Rough figures, taken from calculations and perturbed at random

crystal, space group, case, functional, remark, result
bixbyite In2O3, -, "extra, interstitial O atom beside a Si atom occupying an In site", approximate HSE06, -, neutral-state association energy 0.71 eV
"crystalline InGaZnO4, with Ga and Zn ordered in rows", -, vacancy of In next to interstitial H, approximate HSE06, -, equilibrium binding energy at the conduction band's bottom 2.53 eV
diamond cubic Si, Fd-3m, nearest-neighbor pair of a chromium atom at an interstitial site and a gallium atom occupying a silicon site, approximate HSE06, -, binding energy with the Fermi level at mid-gap 0.44 eV
monoclinic HfO2, P21/c, nearest-neighbour configuration of substitutional Zr on the Hf site and In on the Hf sublattice, approximate HSE06, the host may rearrange around In_Hf(+1), energy released by the reaction In_Hf(+1) + Zr_Hf(0) → In_Hf–Zr_Hf(+1) 0.21 eV
zinc-blende GaP, -, O on P's site next to S on P's site, approximate HSE06, -, binding energy evaluated at the valence band's top -0.37 eV
beta-Si3N4, -, O on N's site next to a vacancy of Si, approximate HSE06, O_N–v_Si can rearrange into a lower defect; v_Si can rearrange into a lower defect, equilibrium binding energy at mid-gap 3.9 eV
"zircon, ZrSiO4", -, one F atom in place of a host O atom paired with a single O vacancy at nearest-neighbour distance, approximate HSE06, the host may rearrange around F_O(-1), association energy for F_O(-1) + v_O(0) → F_O–v_O(-1) 0.5 eV
monoclinic Ga2O3, -, complex of Be replacing a Ga atom and Ca substituting for Ga, approximate HSE06, -, association energy for Be_Ga(0) + Ca_Ga(0) → Be_Ga–Ca_Ga(0) 1.19 eV
4H-SiC, -, nearest-neighbor pair of substitutional Si on the C sublattice and a Sc_Si substitution, approximate HSE06, -, fixed-charge binding energy (q = +1) 1.58 eV
alpha-Al2O3, R-3c, nearest-neighbour configuration of substitutional Ga on the Al site and Hf at a site normally held by Al, approximate HSE06, some electrons of Ga_Al–Hf_Al(-3) may be the host's own; some electrons of Ga_Al(-2) may be the host's own, binding energy (positive if they attract) (Ga_Al(-2) + Hf_Al(-1) → Ga_Al–Hf_Al(-3)) 0.72 eV
rhombohedral perovskite LaAlO3, -, nearest-neighbor pair of fluorine in place of one oxygen atom and calcium at a lanthanum site, approximate HSE06, -, binding energy (attraction positive) for Ca_La(0) + F_O(+1) → Ca_La–F_O(+1) 0.04 eV
wurtzite GaN, -, complex of B occupying one Ga site and Si at a site normally held by Ga at nearest-neighbour separation, approximate HSE06, -, E_B (neutral) -0.08 eV
diamond, -, complex of Be replacing a C atom and Mg at a C site, approximate HSE06, -, binding energy with pair and constituents neutral 6.32 eV
hafnon (HfSiO4), -, single O vacancy directly beside an empty O lattice site, approximate HSE06, -, energy released by the reaction v_O(0) + v_O(+2) → v_O–v_O(+2) 0.86 eV
MgO, Fm-3m, Al_Mg substitutional defect and Ti on the Mg sublattice side by side, approximate HSE06, -, binding energy (positive if they attract) (Al_Mg(+1) + Ti_Mg(0) → Al_Mg–Ti_Mg(+1)) 0.32 eV
hexagonal BN, -, single Al atom replacing B next to the C_B substitutional defect, approximate HSE06, -, binding energy (positive if they attract) (Fermi level at the valence band's top) 0.4 eV
cubic Sc2O3, Ia-3, Si-on-Sc substitution as a nearest neighbour of a single O vacancy, approximate HSE06, -, "binding energy, neutral complex from neutral partners 1.07 eV"
rutile SnO2, -, nearest-neighbour pair of substitutional Nb on the Sn site and the Sb-on-Sn substitution, approximate HSE06, -, binding energy (positive if they attract) (Fermi level at the valence band's top) -0.18 eV
tetragonal SrTiO3, -, Sc_Ti-V_Sr complex, approximate HSE06, "sensitive to the host's soft mode; the perfect host can distort, which the reference lacks", binding energy with the Fermi level at the conduction band's bottom 0 eV
CuAu-type InGaAs2, -, "complex of the Si_Ga substitutional defect and Sn substituting for In at nearest-neighbour separation, an ordered alloy", approximate HSE06, -, equilibrium binding energy at the valence band's top -0.36 eV
bulk 2H-MoS2, -, N on S's site next to O on S's site, approximate HSE06, -, energy released by the reaction N_S(-1) + O_S(0) → N_S–O_S(-1) 0.39 eV
HfZrO4, Pc, "nearest-neighbor pair of Si in place of one Hf atom and a Ga atom occupying a Hf site, an ordered alloy", approximate HSE06, -, binding energy at E_F = mid-gap 0.65 eV
zinc-blende ZnSe, -, In_Zn-H_i complex, approximate HSE06, -, E_B (neutral) 2.36 eV
zinc-blende SiGe, F-43m, "nearest-neighbour pair of an interstitial F atom and interstitial O, an ordered alloy", approximate HSE06, F_i(+1) can rearrange into a lower defect; F_i can rearrange into a lower defect, binding energy with the Fermi level at the valence band's top 0.99 eV
monoclinic ZrO2, P21/c, Ge_Zr substitutional defect adjacent to C at a site normally held by O, approximate HSE06, the host may rearrange around C_O–Ge_Zr(+6); C_O–Ge_Zr(+6) may not be converged; C_O(+6) may not be converged, binding energy (positive if they attract) (C_O(+6) + Ge_Zr(0) → C_O–Ge_Zr(+6)) 1.06 eV
α-quartz SiO2, -, P_Si substitution next to Zr in place of one Si atom, approximate HSE06, -, pair binding energy at total charge +1 0.59 eV
zinc-blende GaAs, -, Cu substituting for Ga and an empty As lattice site side by side, approximate HSE06, v_As can rearrange into a lower defect, binding energy (positive if they attract) (Fermi level at mid-gap) 0.79 eV
wurtzite ZnO, -, F on O's site next to In on Zn's site, approximate HSE06, -, binding energy in the neutral charge state -0.45 eV
Si2N2O, Cmc21, interstitial H and interstitial H on neighbouring sites, approximate HSE06, -, "complex binding energy, H_i(-1) + H_i(+1) → H_i–H_i(0) 2.88 eV"
fluorite CaF2, -, F_i-F_i pair, approximate HSE06, the host may rearrange around F_i(+1), pair binding energy for a Fermi level at the host's own trapped hole's level 0.29 eV
anatase TiO2, -, yttrium replacing a titanium atom beside a Nb_Ti substitution, approximate HSE06, the host may rearrange around Nb_Ti–Y_Ti(+2); the host may rearrange around Y_Ti(+1), binding energy when E_F lies at the host's own trapped hole's level -0.23 eV
wurtzite AlN, -, nearest-neighbour pair of Ca at a site normally held by Al and Ca on the Al sublattice, approximate HSE06, -, binding energy with pair and constituents neutral -0.19 eV